Estimates for ideal, clean interfaces

## R-3m Pt2Te3(0001) on F-43m GaAs(111)B
ML-predicted r2SCAN+rVV10 results
remark: this method failed a lab check: work of separation
work of separation W_sep: 0.44 J/m2

## P63/mmc Re(10-11) on P63mc MoN(11-20)
ML-predicted r2SCAN+rVV10 results
work of separation W_sep: 5.01 J/m2

## cubic yttrium dihydride (111) on a cubic trivanadium silicide (111) substrate
ML-predicted r2SCAN+rVV10 results
work of separation W_sep: 2.79 J/m2

## Fd-3m Ge(100) on Cmme Pb2OClF(010)
ML-predicted r2SCAN+rVV10 results
work of separation W_sep: 0.69 J/m2